ML estimates for possibly hypothetical materials:

We ran ML-r2SCAN meta-GGA on AuS (space group Pnnm) and found that its electronic permittivity by r2SCAN is 11. When Be2GaTaO6 (space group I4/m) is calculated with ML-r2SCAN meta-GGA, the electronic permittivity is 4.1. When Al(TeO3)F (space group P2_1/m) is calculated with ML-HSE06 hybrid DFT, the electronic permittivity is 3.3. We ran ML-r2SCAN and r2SCAN+rVV10 on C26H34Ag2N10O6 (space group P-1) and found that its electronic permittivity is 2.9. We ran ML-r2SCAN meta-GGA on LiSrBiMoO6 (space group Pna21) and found that its electronic permittivity is 3.8. When La8Zr4TeSe7N8 (space group P2_1/m) is calculated with ML-r2SCAN meta-GGA, the electronic permittivity is 8. When HfSnO4 (space group Cmmm) is calculated with ML-r2SCAN meta-GGA, the electronic permittivity by r2SCAN is 4.2. When LiSbHfO4 (space group Pc) is calculated with ML-HSE06 hybrid DFT, the electronic permittivity is 4.3. We ran ML-r2SCAN meta-GGA on Ra3CdTa2O9 (space group P-3m1) and found that its electronic permittivity is 4.4. We ran ML-HSE06 hybrid DFT on Ra2B10O17 (space group P-1) and found that its electronic permittivity is 2.6. When Na6CdI8 (space group R32) is calculated with ML-HSE06 hybrid DFT, the electronic permittivity is 3.4. We ran ML-r2SCAN meta-GGA on ordered Sn0.25Ge0.25Si0.5 (space group I-42d) and found that its electronic permittivity by r2SCAN is 14. When PtOF2 (space group Cmc2_1) is calculated with ML-r2SCAN meta-GGA, the electronic permittivity by r2SCAN is 5.8. When BaSnGeO5 (space group Cmce) is calculated with ML-HSE06 hybrid DFT, the electronic permittivity is 3.5. When Na2PdN4 (space group C2/m) is calculated with ML-HSE06 hybrid DFT, the electronic permittivity is 4.5. When AgB4O6Cl (space group I4/m) is calculated with ML-HSE06 hybrid DFT, the electronic permittivity is 2.7. We ran ML-r2SCAN+U and HSE06 on SrAg2CoV2O8 (space group C2/c) and found that its electronic permittivity is 4.3. We ran ML-r2SCAN and r2SCAN+rVV10 on Al2Si3N6 (space group P4/nmm) and found that its electronic permittivity is 4.0. We ran ML-r2SCAN meta-GGA on Tl4Co3B9O20 (space group P2_12_12_1) and found that its electronic permittivity by r2SCAN is 3.6. When Ac2NiS4 (space group Imma) is calculated with ML-HSE06 hybrid DFT, the electronic permittivity is 6.3. When HfTa(PO4)3 (space group R3c) is calculated with ML-HSE06 hybrid DFT, the electronic permittivity is 2.8. When KHC4O4Cl2 (space group P1) is calculated with ML-HSE06 hybrid DFT, the electronic permittivity is 2.6. When Mg4Ti3O10 (space group Pbca) is calculated with ML-r2SCAN meta-GGA, the electronic permittivity by r2SCAN is 4.7. When Cs4NbSbSe3 (space group R3m) is calculated with ML-r2SCAN meta-GGA, the electronic permittivity by r2SCAN is 4.2.